These calculated values have been blurred a little, so none is exact

A pair made of La incorporated on the Zr sublattice and N incorporated on the O sublattice in ordered Hf$_{0.5}$Zr$_{0.5}$O$_2$ [No. 7] (ordered arrangement of the alloy atoms) was studied in approximate DFT-HSE06 (remark: the host may rearrange around La_Zr–N_O(+6); La_Zr–N_O(+6) may not be converged; La_Zr–N_O(+4) has rearranged away from the named sites; La_Zr–N_O(+4) may not be converged), where its transition level below conduction band (+6/+4) equals 4.86 eV.

Within approximate DFT-HSE06, a vacancy of Y next to interstitial H in cubic Y2O3 [Ia-3] (remark: the host may rearrange around v_Y–H_i(+2); the host may rearrange around v_Y–H_i(+1)) is found to have a transition level below conduction band (+2/+1) of 4.79 eV.